# Values estimated by a neural network (not simulated directly)

ML-DFT-r2SCAN gives CrNb3Te6 (P6322) an ωp of 1.3 eV.

ML-DFT-r2SCAN gives orthorhombic MgAg4Ni3 (#25) an ωp of 4.7 eV.

ML-DFT-r2SCAN gives Dy6In2Co7Ge8 (C2/m) an ωp of 1.8 eV.

ML-r2SCAN, from the Fermi surface predicts that Ca2Ge3PtAu6 (P3m1) has an average unscreened plasma frequency of 4.4 eV.

ML-DFT-r2SCAN predicts that orthorhombic YNiZn3 (#63) has an ωp of 4.7 eV.

ML-DFT-r2SCAN predicts that RhNi3Cu4 (P-4m2) has an ωp of 4.6 eV.

ML-DFT-r2SCAN gives tetragonal MoVIr2 (#123) an ωp of 7.0 eV.

ML-DFT-r2SCAN gives monoclinic Cr2MoPd6RuRh6 (#6) an ωp of 3.5 eV.

ML-DFT-r2SCAN predicts that tetragonal AgIr2Ga2 (#139) has an ωp of 5.5 eV.

ML-DFT-r2SCAN gives cubic Hf6Rh7Zn16 (#225) an ωp of 2.8 eV.

ML-DFT-r2SCAN gives MnAu4Si5 (P4/mmm) an ωp of 5.3 eV.

ML-DFT-r2SCAN predicts that tetragonal ScIr4Al3 (#123) has an ωp of 3.4 eV.